Compound	Space group	Functional	Result
Sc3Ga14Si6Rh11	Cmcm	ML-r2SCAN	imaginary part of the interband dielectric function at 0.5 eV 56
ScLa2DyTe4	P2/m	ML-r²SCAN+rVV10	v_m 2.19 km/s
YPt6Mn	P4/mmm	ML-r2SCAN	relative change in magnetic moment per unit volumetric strain, (dM/M)/(dV/V) 0.47
Co6WSc5	Cmmm	ML-r2SCAN	cohesion energy 4.94 eV/atom
Rh2Bi2Zr3Mg2CN	Cmmm	ML-r2SCAN	cohesive energy per atom with spin-orbit coupling (SOC) 4.94 eV/atom
Mn3TeS2O15	C2/m	ML-r²SCAN+U shifted to the HSE06 gap	Δn at 589 nm 0.26
Y5Os4Si10	P4/mbm	ML-r2SCAN	estimated energy gap including spin-orbit interaction 0.00 eV
ordered RhCd0.5Zn0.5	F-43m	ML-r2SCAN	DOS(E_F) 0.63 per eV per atom